ML-r2SCAN predicts that In2Rh4Ba3 (space group C2/m, monoclinic) has a transverse sound velocity of 1.6 km s⁻¹. ML-r2SCAN gives TlO3H3 (space group P2_12_12_1, orthorhombic) a transverse sound velocity of 1.9 km s⁻¹.